Machine-learning estimates, not calculations

TaN [P-6m2], P migration by the vacancy mechanism, WC-type, on Ta's site, paired with a vacancy of Ta | ML-predicted r2SCAN | diffusion barrier 3.61 eV